Estimates, from a fitted model

Columns: ML-estimated modulus of elasticity [gigapascals]; ML-estimated volume per atom [Å³]; ML-estimated θ_D [kelvin]
Mn3 N2 Nd4 O6 = 167 13.67 379
C1 N1 Ta1 Ti1 = 471 10.33 649
B1 Sb2 Tl1 = 68 24.9 212
C7 Cl6 N4 Zn1 = 12.5 20.3 179
K4MoO5 = 42.7 17.99 284
Nb0.704Al0.8Co6.32W0.176 = 232 11.93 432
Gd3.83Mg1.17Co = 57 26.9 198
Ho0.5Y0.5 = 63 31.9 200
H8 I6 N2 Sb1 = 13.0 22.3 136
C1 Pd1 = 158 11.51 352
LuCo0.9Fe0.1Ga = 136 17.26 285
Ti3Si0.09Ge0.91C2 = 320 12.23 728
Pr7Ni4.1Ge3.9In6 [P6/m] = 93 22.4 249
CeCu2.2Si0.4Ge1.6 = 142 17.22 319
Rh1 Sb1 Ti1 = 155 18.61 332
Cr0.99W0.01N0.97 = 447 8.44 749
Al2 C1 Si2 Tm2 = 167 17.41 409
Ti0.34Nb0.66C = 504 10.78 829
CTa0.69Ti0.31 [Fm-3m] = 527 10.75 665
B2 Co2 Er1 = 253 11.59 475
Ni4Sb10.1Sn1.9 = 106 22.7 236
Co1 In1 Mo1 = 175 16.18 331
As6 Mg7 Sr2 = 88 24.0 351
Hf0.06Ti0.94N = 458 9.76 790
Ba0.42Ni4Sb10.15Sn1.85 = 108 23.1 254
Cu2Ga0.02Ge0.98Se3 = 58 21.7 245
LaPSe = 94 24.5 290
Cr4 Er1 Si8 = 294 13.45 658
Si4PbO9 = 109 12.87 450
Ta0.89Co0.11 = 214 17.38 266
BeVPd2Sb2 = 102 17.79 265
Fe13 Si126 = 213 15.21 630